Calculated results with some random noise added

monoclinic HfO2 [P21/c], nearest-neighbour configuration of the Si_Hf substitutional defect and W at a site normally held by Hf by approximate HSE06 (remark: some electrons of Si_Hf–W_Hf(-3) may be the host's own; some electrons of Si_Hf(-2) may be the host's own) → reaction energy gain for Si_Hf(-2) + W_Hf(-1) → Si_Hf–W_Hf(-3) -0.23 eV
β-Ga2O3, empty Ga lattice site next to a single Hf atom replacing Ga by approximate HSE06 (remark: Hf_Ga–v_Ga can rearrange into a lower defect; v_Ga can rearrange into a lower defect) → binding energy with pair and constituents neutral 3.35 eV